Estimated by a model fitted to DFT

formula	space group	case	theory	remark	result
4H-SiC	P63mc	Al on Si's site next to Al on Si's site	estimated HSE	shallow levels aren't counted	acceptor ionization energy (0/−) 0.25 eV
baddeleyite-type hafnium oxide	-	pair made of Hf-site Ba and interstitial Be	ML-predicted HSE	shallow levels aren't counted	charge-state transition level (2+/0) referenced to the VBM 1.07 eV
wurtzite gallium nitride	-	pair made of Ga-site Ba and interstitial Li	ML-estimated HSE	shallow levels aren't counted	charge-state transition level (+/0) referenced to the VBM 0.67 eV
monoclinic zirconia	P2_1/c, no. 14	pair made of Zr-site Mo and Zr-site Ta	surrogate HSE	shallow levels aren't counted	charge-state transition level (3+/2+) referenced to the VBM 2.59 eV
anatase titanium dioxide	-	pair made of Ti-site C and O-site Se	estimated HSE	shallow levels aren't counted	charge-state transition level (8+/6+) referenced to the VBM 0.84 eV
hexagonal La2O3	P-3m1	Te on O's site next to interstitial Cr	surrogate HSE	shallow levels aren't counted	acceptor ionization energy (0/−) 4.77 eV
zincite (zinc oxide)	-	pair made of O-site N and O-site S	ML-predicted HSE	shallow levels aren't counted	charge-state transition level (3+/+) referenced to the VBM 0.54 eV
cubic zinc selenide	-	pair made of Zn-site Y and Zn-site Zr	ML-HSE	shallow levels aren't counted	charge-state transition level (2+/+) referenced to the VBM 1.51 eV
cassiterite (tin dioxide)	-	pair made of Sn-site La and a missing Sn atom	ML-estimated HSE	shallow levels aren't counted	charge-state transition level (−/2−) referenced to the VBM 2.32 eV
α-Al2O3	R-3c	Cl on O's site next to P on Al's site	ML-predicted HSE	shallow levels aren't counted	charge-state transition level (−/3−) referenced to the VBM 6.89 eV
2H-aluminum nitride	-	pair made of Al-site Li and Al-site Sn	ML-predicted HSE	shallow levels aren't counted	charge-state transition level (2+/+) referenced to the VBM 0 eV
beta-gallium oxide	C2/m, no. 12	pair made of Ga-site Al and O-site I	ML-predicted HSE	shallow levels aren't counted	charge-state transition level (3+/2+) referenced to the VBM 0.51 eV
cubic yttrium oxide	Ia-3, no. 206	pair made of Y-site Be and O-site F	ML-predicted HSE	shallow levels aren't counted	charge-state transition level (2+/+) referenced to the VBM 0.83 eV
CuAu-type InGaAs2	-	pair made of In-site Al and Ga-site P, ordered arrangement of the alloy atoms	ML-estimated HSE	shallow levels aren't counted	charge-state transition level (+/0) referenced to the VBM 0.51 eV
carbon	Fd-3m, no. 227	pair made of a substitutional Cl impurity and a substitutional vanadium impurity	ML-estimated HSE	shallow levels aren't counted	acceptor ionization energy (0/−) 4.27 eV
magnesium oxide	Fm-3m, no. 225	pair made of Mg-site Sc and interstitial Mn	estimated HSE	shallow levels aren't counted	acceptor ionization energy (0/−) 6.52 eV
diamond cubic Si	Fd-3m	interstitial Cr next to interstitial Li	ML-HSE	shallow levels aren't counted	charge-state transition level (2+/+) referenced to the VBM 0.63 eV
HZO	Pc, no. 7	pair made of Zr-site Sc and an O self-interstitial, ordered arrangement of the alloy atoms	surrogate HSE	shallow levels aren't counted	charge-state transition level (+/−) referenced to the VBM 1.22 eV
alpha-quartz GeO2	P3121	Nb on Ge's site next to P on Ge's site	surrogate HSE	shallow levels aren't counted	charge-state transition level (+/0) referenced to the VBM 4.66 eV
diamond-cubic germanium	Fd-3m, no. 227	pair made of a substitutional Se impurity and a substitutional Si impurity	estimated HSE	shallow levels aren't counted	charge-state transition level (2+/+) referenced to the VBM 0.7 eV
IGZO	P2/m, no. 10	pair made of Ga-site Sb and Ga-site Sn, ordered arrangement of the alloy atoms	surrogate HSE	shallow levels aren't counted	charge-state transition level (3+/2+) referenced to the VBM 2.89 eV
alpha-beryllium oxide	-	pair made of Be-site C and Be-site La	ML-HSE	shallow levels aren't counted	charge-state transition level (2−/3−) referenced to the VBM 7.65 eV